compound & space group & functional & remark & highest zone-center phonon frequency [cm-1] \\
\hline
SrH4N2O6 & P-1 & ML-r²SCAN+rVV10 & without LO-TO splitting & 3629 \\
Ba2AlTaO6 & F23 & ML-r²SCAN & without LO-TO splitting & 800 \\
PdSiSe3 & P4/m & ML-r²SCAN+rVV10 & without LO-TO splitting & 480 \\
Mg6Ge2Si & Immm & ML-r²SCAN & without LO-TO splitting & 310 \\
Ta10W & C2/m & ML-r²SCAN & without LO-TO splitting & 196 \\
CsK2SnTe3 & Cmmm & ML-r²SCAN+rVV10 & without LO-TO splitting & 197 \\
W5O12 & P2_13 & ML-r²SCAN & without LO-TO splitting & 999 \\
Y2CoIrAl & Imm2 & ML-r²SCAN & without LO-TO splitting & 313 \\
SrScO2F & P21/m & ML-r²SCAN & without LO-TO splitting & 659 \\
pyrochlore Gd2Ru2O7 & - & ML-r²SCAN & without LO-TO splitting & 689 \\
Ca8ThMn4Bi3O24 & Cc & ML-r²SCAN+U & without LO-TO splitting & 712 \\
C14H17BrN2 & P2_1 & ML-r²SCAN+rVV10 & without LO-TO splitting & 3268 \\
K3CrFe3O8 & Pmn2_1 & ML-r²SCAN+U & without LO-TO splitting & 791 \\
Zn2ScNbO6 & P-1 & ML-r²SCAN & without LO-TO splitting & 796 \\
Ti2(SeO4)3 & P-1 & ML-r²SCAN+U & without LO-TO splitting & 1004 \\
KSbO3 & C2/m & ML-PBE0 & without LO-TO splitting & 748 \\
HfTaMnRh & P4/mmm & ML-r²SCAN & without LO-TO splitting & 248 \\
NiTa2Zn & P4/mmm & ML-r²SCAN & without LO-TO splitting & 241 \\
Ca2LaTaN4 & Pmn2_1 & ML-r²SCAN & without LO-TO splitting & 790 \\
NaLi3HfSe4 & P-43m & ML-r²SCAN+rVV10 & without LO-TO splitting & 366 \\
K3Ho(PO4)2 & P2_1/m & ML-r²SCAN & without LO-TO splitting & 1134 \\
MgLa2O4 & I41/a & ML-r²SCAN & without LO-TO splitting & 616 \\
GdIn & P4/mmm & ML-r²SCAN & without LO-TO splitting & 137 \\
Ca2TaCuMoO8 & P-1 & ML-r²SCAN+U & without LO-TO splitting & 866 \\